Machine-learning estimates, not calculations

formula; symmetry; case; theory; remark; result
AlAs; -; vacancy-mediated F_As (V_As partner), q = +3, zinc-blende; ML-predicted r2SCAN; -; energy barrier for diffusion (excluding formation) 2.37 eV
cubic Y2O3; Ia-3; Cd_Y-Fe_Y complex; ML-predicted HSE06; -; energy gain upon Cd_Y(0) + Fe_Y(+1) → Cd_Y–Fe_Y(+1) 0.61 eV
β-Si3N4; -; Ge on Si's site next to N on Si's site; ML-estimated HSE06; -; binding energy (positive if they attract) (Ge_Si(0) + N_Si(-3) → Ge_Si–N_Si(-3)) 0.33 eV
baddeleyite-type HfO2; -; In on Hf's site next to interstitial O; ML-HSE06; shallow levels aren't counted; transition level for -1/-3 relative to the VBM 2.7 eV
SiC; F-43m; vacancy-mediated Hf diffusion, 3C, on Si's site, paired with a vacancy of Si, charge -1; ML-estimated HSE06; -; migration barrier 4.43 eV
zinc-blende InP; -; complex of substitutional As on the In sublattice and B in place of one In atom; ML-HSE06; -; fixed-charge binding energy for As_In(+2) + B_In(0) → As_In–B_In(+2) 0.03 eV
monoclinic ZrO2; P21/c; Mo-on-Zr substitution as a nearest neighbour of the B-on-Zr substitution; estimated HSE06; -; binding energy for B_Zr(-1) + Mo_Zr(-1) → B_Zr–Mo_Zr(-2) 0.1 eV
α-GaN; -; La-on-Ga substitution directly beside the As-on-N substitution; surrogate HSE06; shallow levels aren't counted; +2/+1 level, VBM-referenced 0.47 eV
ZnTe; F-43m; missing Zn atom paired with interstitial Na; ML-estimated HSE06; -; binding energy (positive if they attract) (between neutral defects) 2.59 eV
Hf0.5Zr0.5O2 in hafnia's polar orthorhombic form, with Hf and Zr in alternate (001) planes; -; Fe at an interstitial site and a single H interstitial side by side; ML-estimated HSE06; -; energy lowering upon pairing, Fe_i(+4) + H_i(+1) → Fe_i–H_i(+5) -0.41 eV
tetragonal SrTiO3; -; interstitial Fe next to substitutional Ta on the Ti site; ML-predicted HSE06; shallow levels aren't counted; thermodynamic charge transition level (+2/+1) from the valence band 3.18 eV
silicon; -; interstitial K atom with an extra Cu atom between lattice sites as its nearest neighbour; ML-HSE06; -; binding energy when E_F lies at mid-gap -0.2 eV
garnet Y3Al5O12; -; interstitial In atom, q = +3; ML-r2SCAN; -; kinetic barrier to long-range diffusion 1.04 eV
bulk 2H-WS2; -; In at a W site next to an extra, interstitial Co atom; ML-HSE06; -; binding energy at E_F = the valence band's top 0.61 eV
alpha-Al2O3; R-3c; B_Al-Ti_Al pair; ML-estimated HSE06; shallow levels aren't counted; transition level above valence band (-1/-2) 7.53 eV
MgO; Fm-3m; nearest-neighbor pair of a vacancy on the O site and In replacing a Mg atom; ML-estimated HSE06; shallow levels aren't counted; energy of the +3/+2 transition above the valence band top 1.79 eV
alpha-quartz SiO2; P3221; interstitial O beside As at an O site; ML-predicted HSE06; -; binding energy for all-neutral constituents 3.85 eV
rutile SnO2; -; Cd in interstitial configuration [+2]; surrogate r2SCAN; -; long-range migration barrier 0.17 eV
w-AlN; -; Fe_Al-Lu_Al complex; surrogate HSE06; -; binding energy associated with Fe_Al(+1) + Lu_Al(0) → Fe_Al–Lu_Al(+1) 0.19 eV
rutile GeO2; P42/mnm; substitutional Si on the Ge sublattice beside Ba in place of one Ge atom; ML-estimated HSE06; -; binding energy of the 0 complex 0.65 eV
C; -; 0 state of Ag_int, diamond-cubic; ML-predicted r2SCAN; -; energy barrier for diffusion (excluding formation) 1.92 eV
ceria (CeO2); -; nearest-neighbor pair of an extra, interstitial carbon atom and substitutional beryllium on the cerium sublattice; ML-estimated HSE06; shallow levels aren't counted; ε(+4/+2) above the valence band maximum 0.7 eV
zinc-blende GaSb; -; extra, interstitial F atom paired with a H interstitial; surrogate HSE06; -; equilibrium binding energy at the valence band's top 0.51 eV
wurtzite ZnO; P63mc; B substituting for Zn in the first coordination shell of substitutional Ag on the Zn site; surrogate HSE06; -; binding energy associated with Ag_Zn(-1) + B_Zn(+1) → Ag_Zn–B_Zn(0) 0.78 eV